Surrogate-model predictions for known or invented materials (not first-principles results).

formula & space group & theory & width of hyperbolic range [eV] \\
\hline
Ba2Bi5Mo12Se24 & P3m1 & ML-r2SCAN & 0.00 \\
Pt$_5$Mg & R-3c, no. 167 & ML-r2SCAN & 0.00 \\
La25Ga2Ni10Ge3 & C2/c & ML-r2SCAN & 0.00 \\
Co$_6$In$_6$Zn$_6$Al$_{11}$ & R-3m, no. 166 & ML-r2SCAN & 0.00 \\
BaCe2Au3 & Cmce & ML-r2SCAN & 0.00 \\
Ni$_3$Fe$_3$Sc$_3$Ge$_3$C & I-4m2, no. 119 & ML-r2SCAN & 0.00 \\
Ag$_7$Y$_3$Ge$_2$ & I4/mmm, no. 139 & ML-r2SCAN & 0.00 \\
Rh$_2$Ga$_4$Y & Cmmm, no. 65 & ML-r2SCAN & 0.00 \\
In$_{10}$Si$_6$N & P-31m, no. 162 & ML-r2SCAN & 0.00 \\
CoReSm & Cmcm, no. 63 & ML-r2SCAN & 0.00 \\
Rh$_7$PtSr$_2$ & P-4m2, no. 115 & ML-r2SCAN & 0.00 \\
Y$_2$Mg$_{10}$Co$_2$Sb$_3$Pt$_6$ & Pm, no. 6 & ML-r2SCAN & 0.00 \\
Hf$_6$TbS$_8$ & R-3, no. 148 & ML-r2SCAN & 0.00 \\
Rh$_2$Ni$_4$Ga$_2$Ti$_4$Tb & P6/mmm, no. 191 & ML-r2SCAN & 0.00 \\
Ca2EuP2Au4Cl4 & P4/mmm, No. 123 & ML-r2SCAN+rVV10 & 0.00 \\
Sn$_4$PtIrMg$_2$ & Amm2, no. 38 & ML-r2SCAN & 0.00 \\